Estimated by a model fitted to DFT

| formula | functional | remark | work of separation [J/m²] |
|---|---|---|---|
| Pm-3m CoGa(110) on Pm-3m TiRe(100) | estimated r2SCAN+rVV10 | - | 4.38 |
| Fd-3m LiZn(111) on Im-3m W(111) | estimated r2SCAN+rVV10 | - | 3.67 |
| FePd(001) grown on Ti8C5(01-12) | estimated r2SCAN+rVV10 | - | 4.3 |
| R-3c PrAlO3(11-20) on P-4m2 InGaSb2(100) [zincblende (110)] | estimated r2SCAN+rVV10 | - | 0.82 |
| cubic TaN(100) grown on CuAu(101) | estimated r2SCAN+rVV10 | - | 2.2 |
| BaHI(001) grown on Y2Ge2O7(001) | estimated r2SCAN+rVV10 | - | 0.58 |
| body-centered cubic W(100) grown on Pm(0001) | estimated r2SCAN+rVV10 | - | 3.56 |
| Fm-3m Al(110) on Pm-3m NdHg(110) | estimated r2SCAN+rVV10 | - | 1.84 |
| TiGa3(112) grown on Mo3Ga(110) | estimated r2SCAN+rVV10 | - | 4.11 |
| MoB(001) grown on LaMg3(110) | estimated r2SCAN+rVV10 | - | 2.89 |
| TiN(001) on C(110) (diamond structure) | estimated r2SCAN+rVV10 | this method failed its lab check | 2.77 |
| Ti(10-11) grown on Ag2SeO4(001) | estimated r2SCAN+rVV10 | this method failed a lab check: work of separation | 6.93 |
| HfSi2(001) grown on Cr2AlC(0001) | estimated r2SCAN+rVV10 | - | 4.53 |
| Nb(110) on top of spinel-structured ZnAl2O4(001) | estimated r2SCAN+rVV10 | this method failed a lab check: a work of adhesion's change between two substrates | 1.61 |
| Rh2P(110) grown on Li(110) | estimated r2SCAN+rVV10 | - | 2.6 |
| TaMoN(001) grown on TiB(101) | estimated r2SCAN+rVV10 | - | 2.91 |
| ScAl3N4(010) [wurtzite (11-20)] grown on Ba2MgWO6(111) | estimated r2SCAN+rVV10 | - | 1.59 |
| NbAu2(10-11) grown on K3Bi(10-10) | estimated r2SCAN+rVV10 | this method failed a lab check: work of separation | 1.08 |
| Ir(111) grown on HfC(100) | estimated r2SCAN+rVV10 | - | 3.62 |
| PdHg(110) grown on WB(001) | estimated r2SCAN+rVV10 | - | 2.43 |
| CsAgO(110) grown on Zr3GeO8(101) | estimated r2SCAN+rVV10 | - | 1.33 |
| CaWO4(112) grown on TlInS2(0001) | estimated r2SCAN+rVV10 | - | 0.3 |
| ThS2(100) grown on CaCl2(110) | estimated r2SCAN+rVV10 | - | 0.75 |
| P4/mbm Hf3Si2(111) on P-3m1 SrMg2As2(0001) | estimated r2SCAN+rVV10 | this method failed a lab check: work of separation | 1.5 |